PbHf<sub>0.25</sub>Ti<sub>0.75</sub>O<sub>3</sub>/La<sub>0.5</sub>Bi<sub>0.5</sub>Al<sub>0.25</sub>Sc<sub>0.75</sub>O<sub>3</sub>, pseudomorphic on SrTiO<sub>3</sub>(001) by an ML model of a dielectric-dependent hybrid + SOC (remark: this method failed a lab check) -> conduction band offset E<sub>c</sub>(La<sub>0.5</sub>Bi<sub>0.5</sub>Al<sub>0.25</sub>Sc<sub>0.75</sub>O<sub>3</sub>) − E<sub>c</sub>(PbHf<sub>0.25</sub>Ti<sub>0.75</sub>O<sub>3</sub>) 1.03 eV
monolayer SnS on a NbS<sub>2</sub> electrode by ML-r2SCAN+rVV10 with HSE06 band edges (remark: this method failed a lab check) -> n-type SBH 1.88 eV